ML-r2SCAN with hybrid band edges gives amorphous Sc0.7Hf0.3O1.65 on Ge (remark: a learned potential made the glass; this method failed a lab check) an electron barrier of 2.70 eV.
ML-r2SCAN with hybrid band edges gives single-layer WSe₂ with an a-Sr₀.₈Sc₀.₂O₁.₁ overlayer (remark: a learned potential made the glass; this method failed a lab check) an electron barrier of 2.70 eV.
ML-r2SCAN with hybrid band edges gives amorphous In0.6Ge0.4O1.24N0.31 on GaN (remark: a learned potential made the glass; this method failed a lab check) an electron barrier of -0.98 eV.
ML-r2SCAN with hybrid band edges gives Si₃Ge with an a-Al₀.₉Si₀.₁O₁.₅₅ overlayer (remark: a learned potential made the glass; this method failed a lab check) an electron barrier of 1.96 eV.
ML-r2SCAN with hybrid band edges gives single-layer WSe₂ with an a-Zr₀.₉Er₀.₁O₁.₆₇N₀.₁₉ overlayer (remark: a learned potential made the glass; this method failed a lab check; 4f levels left out) an electron barrier of 1.18 eV.
ML-r2SCAN with hybrid band edges predicts that 4H-SiC with an a-Ti₀.₉Sm₀.₁O₁.₁₉N₀.₅₁ overlayer (remark: a learned potential made the glass; this method failed a lab check; 4f levels left out) has an electron barrier of -0.87 eV.
ML-r2SCAN with hybrid band edges predicts that 4H-SiC with an a-Dy₀.₅Sc₀.₅O₀.₉₁N₀.₃₉ overlayer (remark: a learned potential made the glass; this method failed a lab check; 4f levels left out) has an electron barrier of -0.08 eV.
ML-r2SCAN with hybrid band edges predicts that amorphous Mg2Ga2O5 on Si (remark: a learned potential made the glass; this method failed a lab check) has an electron barrier of 0.25 eV.
ML-r2SCAN with hybrid band edges predicts that InAlAs₂ with an a-B₀.₈Hf₀.₂O₁.₆ overlayer (remark: a learned potential made the glass; this method failed a lab check) has an electron barrier of 3.14 eV.
ML-r2SCAN with hybrid band edges, after melting in r2SCAN gives SiGe with an a-ZrO₂ overlayer (remark: this method failed a lab check) an electron barrier of 1.47 eV.
ML-r2SCAN with hybrid band edges predicts that Si with an a-Al₀.₅Ta₀.₅O₁.₂₂N₀.₅₂ overlayer (remark: a learned potential made the glass; this method failed a lab check) has an electron barrier of 0.45 eV.
ML-r2SCAN with hybrid band edges gives GaN with an a-Y₀.₇Nb₀.₃O₁.₈ overlayer (remark: a learned potential made the glass; this method failed a lab check) an electron barrier of 1.21 eV.
ML-r2SCAN with hybrid band edges gives Ge₇Sn with an a-Al₀.₆Ta₀.₄O₁.₆₃N₀.₁₈ overlayer (remark: a learned potential made the glass; this method failed a lab check) an electron barrier of 2.41 eV.
ML-r2SCAN with hybrid band edges predicts that GaN with an a-Y₀.₆Hf₀.₄O₁.₅ overlayer (remark: a learned potential made the glass; this method failed a lab check) has an electron barrier of 1.54 eV.
ML-r2SCAN with hybrid band edges predicts that amorphous Al0.6Si0.4O1.7 on monolayer MoTe2 (remark: a learned potential made the glass; this method failed a lab check) has an electron barrier of 1.76 eV.
ML-r2SCAN with hybrid band edges gives SiGe with an a-Nb₀.₅Zr₀.₅O₁.₃₇N₀.₅₉ overlayer (remark: a learned potential made the glass; this method failed a lab check) an electron barrier of 0.28 eV.
ML-r2SCAN with hybrid band edges gives 3C-SiC with an a-Ge₀.₆Be₀.₄O₁.₆ overlayer (remark: a learned potential made the glass; this method failed a lab check) an electron barrier of 1.29 eV.
ML-r2SCAN with hybrid band edges, after melting in r2SCAN predicts that Ge with an a-AlTaO₄ overlayer (remark: this method failed a lab check) has an electron barrier of 2.15 eV.
ML-r2SCAN with hybrid band edges predicts that amorphous Ga0.6Hf0.4O1.7 on 4H-SiC (remark: a learned potential made the glass; this method failed a lab check) has an electron barrier of -0.08 eV.
ML-r2SCAN with hybrid band edges predicts that InGaP₂ with an a-HfSrTe₃ overlayer (remark: a learned potential made the glass; this method failed a lab check) has an electron barrier of 1.19 eV.
ML-r2SCAN with hybrid band edges gives 4H-SiC with an a-TaLuS₄ overlayer (remark: a learned potential made the glass; this method failed a lab check) an electron barrier of 0.17 eV.
ML-r2SCAN with hybrid band edges predicts that amorphous Sc0.9Y0.1O1.5 on monolayer MoSe2 (remark: a learned potential made the glass; this method failed a lab check) has an electron barrier of 2.50 eV.
ML-r2SCAN with hybrid band edges gives amorphous Ca0.7Si0.3O1.11N0.12 on Ga2AsP (remark: a learned potential made the glass; this method failed a lab check) an electron barrier of 1.59 eV.
ML-r2SCAN with hybrid band edges gives Si₃Ge with an a-Si₀.₈Ge₀.₂O₂ overlayer (remark: a learned potential made the glass; this method failed a lab check) an electron barrier of 2.73 eV.